These calculated values have been blurred a little, so none is exact

{"compound": "HfZrO4", "space_group": "Pc", "system": "1NN complex of F occupying one O site with N substituting for O, an ordered alloy", "method": "approximate HSE06", "binding energy of the -2 complex [eV]": 0.11}
{"compound": "wurtzite GaN", "space_group": "P63mc", "system": "Mg at a Ga site next to a vacant N site", "method": "approximate HSE06", "energy released by the reaction Mg_Ga(-1) + v_N(+1) → Mg_Ga–v_N(0) [eV]": 1.04}